These calculated values have been blurred a little, so none is exact

compound, space group, case, functional, remark, result
h-BN, -, Mg atom occupying a B site beside Mg on the B site, approximate HSE06, the host may rearrange around Mg_B–Mg_B(+1); Mg_B–Mg_B can rearrange into a lower defect, binding energy (attraction positive) for Mg_B(0) + Mg_B(+1) → Mg_B–Mg_B(+1) 3.04 eV
HfZrO4, Pc, "first-neighbour pair formed by a vacancy on the Hf sublattice and one Si atom in place of a host Hf atom, an ordered alloy", approximate HSE06, the host may rearrange around Si_Hf–v_Hf(0); v_Hf(0) can rearrange into a lower defect; the host may rearrange around v_Hf(0); v_Hf can rearrange into a lower defect, binding energy of the neutral pair 1.06 eV
monoclinic HfO2, -, nearest-neighbor pair of a C_O substitution and C replacing an O atom, approximate HSE06, C_O–C_O(+4) has rearranged away from the named sites; a level of C_O–C_O may be missing, "energy lowering upon pairing, C_O(+1) + C_O(+3) → C_O–C_O(+4) 4.61 eV"
beta-Si3N4, P63/m, complex of Mg on the Si site and substitutional Ti on the Si sublattice, approximate HSE06, some electrons of Mg_Si–Ti_Si(-3) may be the host's own, energy released by the reaction Mg_Si(-2) + Ti_Si(-1) → Mg_Si–Ti_Si(-3) -1.43 eV
wurtzite GaN, -, complex of Mn substituting for Ga and S replacing a N atom, approximate HSE06, -, charge-neutral pair binding energy 2.26 eV
4H-SiC, -, vacancy of Si next to interstitial F, approximate HSE06, v_Si–F_i can rearrange into a lower defect; v_Si can rearrange into a lower defect, pair binding energy (v_Si(-2) + F_i(-1) → v_Si–F_i(-3)) 1.84 eV
silicon, -, first-neighbour pair formed by a single H interstitial and the In-on-Si substitution, approximate HSE06, -, neutral complex dissociation energy 2.38 eV
InGaZnO4, P2/m, "nearest-neighbour configuration of a single O interstitial and a single Mg atom replacing Zn, an ordered alloy", approximate HSE06, -, fixed-charge binding energy for Mg_Zn(0) + O_i(-2) → Mg_Zn–O_i(-2) 0.27 eV
C, Fd-3m, B-on-C substitution directly beside one Al atom in place of a host C atom, approximate HSE06, -, stabilization energy of the pair in Al_C(-1) + B_C(-1) → Al_C–B_C(-2) -3.07 eV
monoclinic ZrO2, -, Al-on-Zr substitution and the Al_Zr substitutional defect on neighbouring sites, approximate HSE06, -, charge-conserving binding energy for Al_Zr(-1) + Al_Zr(-1) → Al_Zr–Al_Zr(-2) 0.29 eV
beta-Ga2O3, C2/m, Al on Ga's site next to a vacancy of Ga, approximate HSE06, Al_Ga–v_Ga can rearrange into a lower defect; v_Ga can rearrange into a lower defect, binding energy of the -3 complex 0.1 eV
rutile (TiO2), -, F on O's site next to a vacancy of Ti, approximate HSE06, sensitive to the host's soft mode; F_O–v_Ti(+2) can rearrange into a lower defect; the host may rearrange around F_O–v_Ti(+2); a lower state of F_O–v_Ti(+2) may be missing; F_O–v_Ti can rearrange into a lower defect; the host may rearrange around v_Ti(0), complex binding energy for total charge +2 0.36 eV
wurtzite AlN, -, nearest-neighbour configuration of Ga occupying one Al site and a single S atom replacing N, approximate HSE06, -, binding energy of the neutral pair 0.49 eV
zinc-blende InP, -, Be_In-S_P pair, approximate HSE06, -, binding energy (positive if they attract) (Fermi level at the valence band's top) 0.16 eV
alpha-Al2O3, R-3c, C on Al's site next to Ge on Al's site, approximate HSE06, C_Al–Ge_Al(-2) has rearranged away from the named sites; the host may rearrange around C_Al–Ge_Al(-2), binding energy of the pair in charge state -2 1.32 eV
germanium, -, complex of C substituting for Ge and P in place of one Ge atom, approximate HSE06, -, binding energy (positive if they attract) (C_Ge(0) + P_Ge(+1) + e⁻ → C_Ge–P_Ge(0)) -0.22 eV